Machine-learning estimates, not calculations

NdPt2(111) (Fd-3m) grown on Pd5B2(100) (C2/c); ML-predicted r2SCAN+rVV10; work of separation W_sep: 3.3 J m⁻²
cobalt aluminide (100) (Pm-3m) grown on scandium antimonide (100) (Fm-3m); ML-predicted r2SCAN+rVV10; work of separation W_sep: 3.3 J m⁻²
P21/m Ir4Si5(001) on P4/mmm TiAl(110); ML-predicted r2SCAN+rVV10; work of separation W_sep: 3.5 J m⁻²
antimony selenide (101) (Pnma) grown on cesium oxide (10-14) (R-3m); ML-predicted r2SCAN+rVV10; work of separation W_sep: 0.5 J m⁻²
Gd2BiO2(001) (I4/mmm) grown on calcium orthogermanate (010) (Pnma); ML-predicted r2SCAN+rVV10 (remark: this method failed a lab check: work of separation); work of separation W_sep: 1.9 J m⁻²
palladium(111) (Fm-3m) grown on arsenic(0001) (R-3m); ML-predicted r2SCAN+rVV10; work of separation W_sep: 2.1 J m⁻²
P-421c Pd4S(100) on Fd-3m LuRh2(110); ML-predicted r2SCAN+rVV10; work of separation W_sep: 3.7 J m⁻²
AuSn(10-11) (P63/mmc) grown on LaPd3(100) (Pm-3m); ML-predicted r2SCAN+rVV10; work of separation W_sep: 2.6 J m⁻²